crystal  symmetry  case  theory  remark  result
Ni2I5O15  P2/c, no. 13  at 300 K  ML-r2SCAN+U  -  isotopically pure κph 1.84 W/(m·K)
amorphous (TiO2)0.477(Nb2O5)0.136(HfO2)0.239(SiO2)0.148  -  -  ML-r2SCAN  a learned potential made the glass  static relative permittivity 19.8